Estimates, from a fitted model

For each compound: ML-estimated lattice constant [ångströms]; ML-estimated volume modulus [gigapascals]; ML-estimated volume per atom [Å³]; ML-estimated melting point [K]; ML-estimated polycrystalline Young's modulus [GPa]
ZnOsF6 [R-3] | 5.16, 24.5, 12.99, 742, 41.8
Ag3TmRu2O9 [P63/mmc] | 6.5, 84, 13.34, 1147, 71
SrAu0.2Ge3.8 [I4/mmm] | 9.7, 59, 22.4, 978, 76
LaCuS0.05Se0.95O [P4/nmm] | 4.07, 81, 18.09, 1750, 92
Rb2TiMnSe4 [I-42m] | 8.0, 21.1, 30.9, 1129, 24.7
LaVS4 [I41/amd] | 9.2, 52, 23.4, 1437, 50.1
NdAlRu [P-62m] | 7.2, 100, 19.84, 1433, 98
Ca2Si0.2Ge0.8Cl2O3 [I4] | 9.7, 56, 17.48, 1401, 66
Ba2H6Mg [Fm-3m] | 6.19, 37.9, 14.51, 1086, 67
AsNO [I-42d] | 6.08, 41.3, 14.75, 877, 68
Sn0.04Ru0.96O2 [P42/mnm] | 4.65, 272, 10.51, 1718, 263
Ba4OF6 [P42/nmc] | 7.8, 58, 19.85, 1609, 67
Na3NdMn3As3O15 [P63/m] | 10.2, 82, 12.74, 1362, 94
CsErO2 [R-3m] | 3.46, 88, 18.13, 2021, 123
CeMnFe4 [Fd-3m] | 7.4, 122, 14.53, 1404, 132
EuZrNiH4 [P213] | 5.92, 70, 11.10, 1212, 101